ML-r2SCAN+rVV10 and HSE06 gives MgCd₄S₅ (#82) a largest shear d of 12.5 pC/N.
ML-r²SCAN gives Ag₂MgGeO₂S₂ (#5) a largest shear d of 20.1 pC/N.
ML-r2SCAN and HSE06 gives BaMnIrO₆ (#5) a largest shear d of 7.7 pC/N.
ML-r²SCAN gives SnNb2O6 (I4mm) a largest shear d of 46 pC/N.
ML-r2SCAN+U and HSE06 gives SrMnGe₂O₆ (#105) a largest shear d of 3.10 pC/N.
ML-r²SCAN gives Ac3Sn6N11 (P4bm) a largest shear d of 8.3 pC/N.
ML-r2SCAN+U and HSE06 predicts that Mg₂Mn₃O₈ (#186) has a largest shear d of 3.7 pC/N.
ML-r²SCAN gives beryllium selenide (BeSe) (#216) a largest shear d of 4.0 pC/N.
ML-r²SCAN gives ZrScO₂(O₂) (#8) a largest shear d of 13.6 pC/N.
ML-r²SCAN predicts that ScNiSb (#216) has a largest shear d of 1.73 pC/N.
ML-r2SCAN+U and HSE06 gives La₅W₂O₁₂ (#31) a largest shear d of 4.1 pC/N.
ML-r²SCAN predicts that CaAu2F8 (I422) has a largest shear d of 0.65 pC/N.
ML-r2SCAN+U and HSE06 predicts that AlSb₇O₁₉ (#5) has a largest shear d of 1.19 pC/N.
ML-r²SCAN predicts that Li₂CdGeS₄ (#121) has a largest shear d of 11.1 pC/N.
ML-r²SCAN predicts that Hg2ZnS3 (Cmc21) has a largest shear d of 17.7 pC/N.
ML-r²SCAN gives As2Ge2O9 (Cc) a largest shear d of 5.8 pC/N.